## YScIn2Au4 in R-3m
ML-r²SCAN results
cohesive energy including spin-orbit coupling: 4.07 eV atom⁻¹

## tetragonal Mg₂AgGa in #123
ML-r²SCAN results
cohesive energy including spin-orbit coupling: 2.45 eV atom⁻¹

## RuAu8Ga2 in R-3m
ML-r²SCAN results
cohesive energy including spin-orbit coupling: 3.68 eV atom⁻¹

## monoclinic Mn₁₁Ni₃Ir₆Ru in #6
ML-r²SCAN results
cohesive energy including spin-orbit coupling: 4.81 eV atom⁻¹

## tetragonal LaSnGaPt₂ in #119
ML-r²SCAN results
cohesive energy including spin-orbit coupling: 4.98 eV atom⁻¹

## tetragonal Sc₂Ir₃AuSi₄ in #115
ML-r²SCAN results
cohesive energy including spin-orbit coupling: 5.81 eV atom⁻¹

## tetragonal V₅GeB₂ in #140
ML-r²SCAN results
cohesive energy including spin-orbit coupling: 5.64 eV atom⁻¹

## orthorhombic La₃Hf₃V₄Sb₈ in #25
ML-r²SCAN results
cohesive energy including spin-orbit coupling: 4.54 eV atom⁻¹

## monoclinic TaPt₂Zn₂ in #12
ML-r²SCAN results
cohesive energy including spin-orbit coupling: 4.70 eV atom⁻¹

## orthorhombic Ni₂Pt₅Si₃ in #36
ML-r²SCAN results
cohesive energy including spin-orbit coupling: 5.44 eV atom⁻¹

## monoclinic Cu₈TeS₄ in #8
ML-r²SCAN results
cohesive energy including spin-orbit coupling: 3.60 eV atom⁻¹

## orthorhombic YbOsZn₂ in #62
ML-r²SCAN results
cohesive energy including spin-orbit coupling: 3.37 eV atom⁻¹

## trigonal Sr₂PdBiN in #143
ML-r2SCAN+rVV10 results
cohesive energy including spin-orbit coupling: 3.76 eV atom⁻¹

## MgZn4Al in P31m
ML-r²SCAN results
cohesive energy including spin-orbit coupling: 1.91 eV atom⁻¹

## Sr2ZnSn2 in C2/m
ML-r²SCAN results
cohesive energy including spin-orbit coupling: 2.89 eV atom⁻¹

## monoclinic Li₄HfRhO₆ in #5
ML-r²SCAN results
cohesive energy including spin-orbit coupling: 5.14 eV atom⁻¹

## orthorhombic Ba₅Au₂Ga₂ in #64
ML-r²SCAN results
cohesive energy including spin-orbit coupling: 3.08 eV atom⁻¹

## trigonal LiCaNi₂As₂ in #164
ML-r²SCAN results
cohesive energy including spin-orbit coupling: 3.84 eV atom⁻¹

## monoclinic Sr₂AuPt₂Zn₃ in #8
ML-r²SCAN results
cohesive energy including spin-orbit coupling: 3.35 eV atom⁻¹

## Ti4Mo5 in I4/mmm
ML-r²SCAN results
cohesive energy including spin-orbit coupling: 5.22 eV atom⁻¹

## orthorhombic Na₅Ca₃Nb₄SbN₆ in #47
ML-r²SCAN results
cohesive energy including spin-orbit coupling: 4.57 eV atom⁻¹

## AgAuCl4 in C2/c
ML-r2SCAN+rVV10 results
cohesive energy including spin-orbit coupling: 2.62 eV atom⁻¹

## Sc3W in P4/mmm
ML-r²SCAN results
cohesive energy including spin-orbit coupling: 4.71 eV atom⁻¹

## V5Bi6Ti in Immm
ML-r²SCAN results
cohesive energy including spin-orbit coupling: 3.22 eV atom⁻¹

## tetragonal Ru₂SiBi₅ in #107
ML-r2SCAN+rVV10 results
cohesive energy including spin-orbit coupling: 3.43 eV atom⁻¹

## rhombohedral LaFI₂ in #160
ML-r2SCAN+rVV10 results
cohesive energy including spin-orbit coupling: 4.56 eV atom⁻¹

## triclinic C₁₆H₁₂N₂S₃ in #2
ML-r2SCAN+rVV10 results
cohesive energy including spin-orbit coupling: 5.10 eV atom⁻¹

## hexagonal Sn₂GeIr₄Rh in #194
ML-r²SCAN results
cohesive energy including spin-orbit coupling: 5.29 eV atom⁻¹

## tetragonal Ca₄Cu₂TeMoO₁₂ in #83
ML-r²SCAN results
cohesive energy including spin-orbit coupling: 5.07 eV atom⁻¹

## monoclinic ordered Cs₁.₅Rb₀.₅AuSi in #6
ML-r2SCAN+rVV10 results
cohesive energy including spin-orbit coupling: 2.83 eV atom⁻¹

## BaAgIn4 in Pbam
ML-r2SCAN+rVV10 results
cohesive energy including spin-orbit coupling: 2.91 eV atom⁻¹

## Y2ZrRh4Sb3 in P-4m2
ML-r²SCAN results
cohesive energy including spin-orbit coupling: 5.14 eV atom⁻¹